Task: estimate the ML-r2SCAN+rVV10 result for TlCd3S(SH)4F3 in P1.
Answer: density 4.50 g/cm³

Q: What does ML-r2SCAN+rVV10 give for Ga3Ge4 in C2/m?
A: The permittivity at 633 nm (ε1) is 5.9.